SrCoSbO5 (#15); ML-r²SCAN+U and HSE06; strongest infrared line: 585 cm-1